A fitted model's guesses for materials that may not exist (not simulated directly):

When Ti$_2$In$_2$N (#166) is calculated with ML-HSE, the predicted band gap is 0.00 eV. When TaAu$_3$Zn$_2$ (#123) is calculated with ML-r²SCAN, the bulk modulus is 158 GPa. When Mg on the Na site (Mg$_{Na}$) in NaLaGa$_4$S$_8$ (#70) (at the defect's most favorable μ limit) is calculated with ML-r2SCAN with HSE06 band edges (remark: further charges may be stable), the formation energy with Fermi level in mid gap is 0.57 eV. We ran ML-r2SCAN with HSE06 band edges on TiCu$_2$Al on top of InGaAs$_2$ (001) (remark: this method failed a lab check) and found that its electron barrier is -0.23 eV. We ran ML-r²SCAN on Rb$_3$SeF$_7$ (#127) and found that its electron effective mass is 4.4 electron masses. We ran ML-r2SCAN+rVV10 on amorphous GaSe (atomic ratio Ga:Se = 54:46) (remark: a learned potential made the glass) and found that its Young's modulus is 52.8 GPa. We ran ML-r2SCAN+rVV10 on amorphous Sn–W–Zn–O (13.6 at.% Sn, 12.3 at.% W, 4.9 at.% Zn and 69.1 at.% O) (remark: a learned potential made the glass) and found that its formation energy is -1.95 eV/atom. When the (10$\bar{1}$0) facet of MoN (molybdenum mononitride) (#194) is calculated with ML-r²SCAN, the work function is 4.61 eV. When R-3m RbSmO2(10-14) on Fd-3m Ge(100) is calculated with ML-r2SCAN+rVV10 (remark: this method failed a lab check), the work of separation is 0.93 J/m². We ran ML-r2SCAN+rVV10 on P21/c LaTaO4(001) on R-3m SrCN2(01-12), fit 2 (remark: this method failed a lab check) and found that its work of separation is 1.08 J/m². When LiMg$_2$H$_6$Rh (#155) is calculated with ML-r²SCAN, the mean lattice thermal conductivity with one isotope of each element at 300 K by the Boltzmann equation in r2SCAN is 5.8 W/(m K). When Ti(0001) on ZrO2(210) (polar orthorhombic hafnia structure) is calculated with ML-r2SCAN+rVV10 with HSE06 band edges, the electron barrier is 1.04 eV. We ran ML-r2SCAN+rVV10 with HSE06 band edges on Li$_3$N (10$\bar{1}$0) covered by NbSe$_3$ (001) (remark: this method failed a lab check) and found that its electron barrier is 1.15 eV. We ran ML-r2SCAN+U on Mn2La2O7 (Fd-3m) and found that its shear modulus is 94 GPa. We ran ML-r²SCAN on Ca$_3$La$_9$Mo$_2$Pt$_6$Rh$_{13}$ (#63) and found that its shear modulus is 34.9 GPa. When IrTe$_2$/1L-PdS$_2$ is calculated with ML-r2SCAN+rVV10 with HSE06 band edges (remark: this method failed a lab check), the electron barrier is 0.95 eV. We ran ML-r²SCAN on Sc$_{12}$CoIn$_3$ (#123) and found that its plasma frequency is 1.81 eV. We ran ML-r²SCAN on DyBi2O4Br (Pbam) (at 300 K) and found that its isotopically pure lattice thermal conductivity is 4.6 W/(m K). We ran ML-r²SCAN on the (100) surface of YPdSi2 (Pnma) and found that its surface energy is 1.53 J/m². We ran ML-r²SCAN on SrCo$_2$GeAs (#107) and found that its plasma frequency is 3.28 eV. When the Re (0001)/rock salt-type SrO (001) interface is calculated with ML-r2SCAN+rVV10 (remark: this method failed a lab check), the work of separation is 1.00 J/m². We ran ML-r2SCAN+rVV10 with HSE06 band edges on PbCl$_2$ (001) covered by AuSn (10$\bar{1}$1) (remark: this method failed a lab check) and found that its electron barrier is 1.36 eV. When Rb migration by the interstitial mechanism in Rb2S3 (Cmc21) (charge: 1, path: the easiest) is calculated with ML-HSE06 on a learned potential's paths, the migration barrier is 0.21 eV. We ran ML-r2SCAN with HSE06 band edges on Ti on the Zn site (Ti$_{Zn}$) in Rb$_2$ZnH$_4$ (#62) (remark: further charges may be stable) and found that its transition level above valence band (+1/0) is 3.15 eV. We ran ML-HSE on LaIn3O6 (Ia-3) and found that its electronic permittivity is 4.04. We ran ML-HSE on amorphous Si–Sc–La–O–N (28.6 at.% Si, 4.9 at.% Sc, 4.1 at.% La, 45.5 at.% O and 16.8 at.% N) (remark: a learned potential made the glass) and found that its predicted gap with tail states is 4.50 eV. When amorphous Al–La–Zr–O (19.1 at.% Al, 15.2 at.% La, 4.7 at.% Zr and 60.9 at.% O) is calculated with ML-r²SCAN (remark: a learned potential made the glass), the static dielectric constant is 17.1. We ran ML-r²SCAN on CaBeSiO$_4$ (#62) (remark: without LO-TO splitting) and found that its highest zone-center phonon is 1063 cm⁻¹. When MgWO$_3$ (#12) is calculated with ML-HSE06 with spin-orbit coupling where it matters, over all directions, the electron effective mass is 3.2 electron masses. When Tl dissolved in Co at 600 K is calculated with ML-r²SCAN, the free energy of segregation to grain boundaries is -0.93 eV. We ran an ML model of a learned potential on amorphous Ge–Sc–Al–Ti–O (19.6 at.% Ge, 7.5 at.% Sc, 6.8 at.% Al, 1.8 at.% Ti and 64.3 at.% O) and found that its density is 3.53 g/cm³. We ran ML-r²SCAN on a dilute Hf solute in Mo (Im-3m) and found that its heat of solution from its element is -0.46 eV.